fluorite-type HgF2(110)/cubic La2O3(110) heterointerface by ML-r2SCAN+rVV10 with HSE06 band edges -> valence offset (film less substrate) -1.15 eV
Pnma BaSi2O5(100) on P63/mmc BN(0001) by ML-r2SCAN+rVV10 with HSE06 band edges -> valence offset (film less substrate) 0.73 eV
P42/ncm AuI(001) on Fm-3m MgSe(100) by ML-r2SCAN+rVV10 with HSE06 band edges -> valence offset (film less substrate) 0.21 eV
hexagonal MoTe2(0001)/tetragonal BiOF(001) heterointerface by ML-r2SCAN+rVV10 with HSE06 band edges -> valence offset (film less substrate) 2.35 eV
loellingite FeAs2(101)/PbFCl-type NdSF(001) heterointerface by ML-r2SCAN+rVV10 with HSE06 band edges (remark: 4f levels left out) -> valence offset (film less substrate) 1.60 eV
cubic CdTe(111)B/α-SeO2(100) heterointerface by ML-r2SCAN+rVV10 with HSE06 band edges -> valence offset (film less substrate) 3.81 eV
orthorhombic Ba3P4(010)/hexagonal AlN(11-20) heterointerface by ML-r2SCAN+rVV10 with HSE06 band edges -> valence offset (film less substrate) 2.44 eV
rhombohedral Bi4Te3(10-11)/monoclinic Pb2O3(100) heterointerface by ML-r2SCAN+rVV10 with HSE06 band edges -> valence offset (film less substrate) 1.54 eV
perovskite SrBiO3(011)/tetragonal BaTe2(112) heterointerface by ML-r2SCAN+rVV10 with HSE06 band edges -> valence offset (film less substrate) -0.90 eV
P63mc CdS(11-20) on C2/c BiO2(11-1) by ML-r2SCAN+rVV10 with HSE06 band edges -> valence offset (film less substrate) 1.13 eV
P21/c Ag2SiS3(001) on C2/c GdNbO4(22-1) by ML-r2SCAN+rVV10 with HSE06 band edges (remark: 4f levels left out) -> valence offset (film less substrate) 2.22 eV
tetragonal PdSe(100)/anti-PbCl2-type Cs2S(001) heterointerface by ML-r2SCAN+rVV10 with HSE06 band edges -> valence offset (film less substrate) 0.05 eV